Machine-learning estimates (not calculations).

Calculations on a Sb_{Al} center in ordered In₀.₅Al₀.₅Sb (I4̄2d, no. 122) with ML-r²SCAN+rVV10 with HSE06 band edges (remark: further charges may be stable) yield a (1+/0) level relative to the valence band maximum of 0.80 eV.
Calculations on the (100) surface plane of Hf₅Al₃C (Imm2, no. 44) with ML-r²SCAN yield an electron work function of 4.14 eV.
With ML-r²SCAN, we obtain for Hf₄SiC₂As (P6̄m2, no. 187) a room-temperature resistivity of 25.4 μΩ-cm.
Calculations on ZrZn5Si2Sn3O17 (P-62m) with ML-HSE yield an estimated bandgap energy of 3.88 eV.
Calculations on H₃₁C₂₄NO₆ (P1̄, no. 2) with ML-HSE yield an estimated bandgap energy of 3.73 eV.
With ML-r²SCAN+rVV10, we obtain for the (100) surface plane of Na₁₆TeAs₈Se₁₆S₇ (C2/m, no. 12) a VBM depth below vacuum of 5.14 eV.
With ML-r²SCAN, we obtain for MgNb3Al3Fe3 (P4/nmm) a room-temperature resistivity of 51 μΩ-cm.
Calculations on a film of Mg₀.₈Zn₀.₂O₁.₆Ho₀.₄ on GaN with ML-r²SCAN with hybrid band edges (remark: a learned potential made the glass; this method failed a lab check; 4f levels left out) yield a conduction band offset (CBO, the insulator minus the semiconductor) of 0.74 eV.
With ML-r²SCAN, we obtain for an isolated As solute atom in Al (P6₃/mmc, no. 194) a solution energy relative to the elemental solute of 0.74 eV.
With ML-r²SCAN+rVV10, we obtain for BaAlSe₂F (P1̄, no. 2) (remark: without LO-TO splitting) an ω_max(Γ) of 552 cm-1.
With ML-r²SCAN with hybrid band edges, we obtain for amorphous Hf0.6Dy0.4O1.8 on InAlAs2 (remark: a learned potential made the glass; this method failed a lab check; 4f levels left out) a conduction band offset (CBO, the insulator minus the semiconductor) of 1.87 eV.
Calculations on the (001) surface plane of Zn₃AsSe₂ (P1, no. 1) with ML-r²SCAN+rVV10 yield a γ_surf of 0.52 J m-2.
Calculations on hexagonal YGa₂ (0001) on orthorhombic SnS (100) with ML-r²SCAN+rVV10 with HSE06 band edges (remark: this method failed a lab check) yield an n-type Schottky barrier height of 0.09 eV.
Calculations on an Al_{Tl} center in TlSi₃As₃ (P6₃/m, no. 176) with ML-HSE (remark: further charges may be stable) yield a (1+/0) level relative to the valence band maximum of 0.43 eV.
With ML-r²SCAN+rVV10, we obtain for palmierite-type Ba₃V₂O₈ (011̄2)/cubic Si (100), coincidence cell 3 (remark: this method failed a lab check) a work of separation per unit area of 1.09 J m-2.
With ML-r²SCAN+rVV10, we obtain for the As–Sb antisite pair in SbAs₃Se₆ (P2₁/m, no. 11) (charge: 0) an antisite pair formation energy (nearby sites) of 0.00 eV.
Calculations on AuMnVO₄ (Cmcm, no. 63) with ML-r²SCAN+U (remark: without LO-TO splitting) yield an ω_max(Γ) of 864 cm-1.
With ML-r²SCAN, we obtain for Mg4Sb3PO14 (P-1) an incompressibility of 161 GPa.
With an ML model of a learned potential, we obtain for melt-quenched amorphous As₁₀Sb₂₀Se₅₉Si₁₁ a mass density (ρ) of 4.32 g/cm3.
Calculations on V_{N} migration in Y₄HfN₄ (R3̄m, no. 166) (path: the easiest) with ML-r²SCAN on a learned potential's paths yield a migration energy barrier of 2.93 eV.
With ML-RPBE, we obtain for the (001) surface plane of Li₄CaN (P4/nmm, no. 129) an Ead of N using RPBE of -0.39 eV.
Calculations on K₂CuCoF₆ (P4/mmm, no. 123) with ML-r²SCAN+U yield an ωp of 1.29 eV.
Calculations on a F_{Se} center in AgInSe₂ (I4̄2d, no. 122) with ML-r²SCAN+rVV10 with HSE06 band edges (remark: further charges may be stable) yield a (1+/0) level relative to the valence band maximum of 0.93 eV.
With ML-r²SCAN+rVV10, we obtain for C5H9N2O4P (P21) a ΔHf of -0.64 eV per atom.
Calculations on the a-SiO₂/a-HfO₂ heterostructure with a ternary oxide interlayer of 50 cation% B and 50 cation% P with ML-r²SCAN (remark: a learned potential made the glass; this method failed a lab check; the HfO2 is largely crystalline) yield a threshold-voltage change (ΔVTH) of -0.355 V.
With ML-r²SCAN, we obtain for ThNiPtGaAl (Cmmm) a ΔHf of -0.89 eV per atom.
With ML-r²SCAN+rVV10, we obtain for Ta₃Cu₉P₄Se₈ (R3, no. 146) a me* of 1.37 m0.
Calculations on CuInTeS (Cc, no. 9) with ML-HSE yield an estimated bandgap energy of 1.13 eV.
With ML-r²SCAN, we obtain for YMg₂N₃ (P3̄m1, no. 164) an estimated bandgap energy of 0.67 eV.
With ML-r²SCAN, we obtain for Th₂MgBe₈Rh₂S₁₆ (P2₁/m, no. 11) an incompressibility of 93 GPa.
With ML-r²SCAN+rVV10, we obtain for Rh(111) on TaN(110) (rock salt structure) (remark: this method failed a lab check) an interface separation energy of 4.85 J m-2.
Calculations on a V_{Li} center in LiHf₂(AsO₄)₃ (R3̄c, no. 167) with ML-r²SCAN with HSE06 band edges (remark: further charges may be stable) yield a (0/1-) level relative to the valence band maximum of 1.33 eV.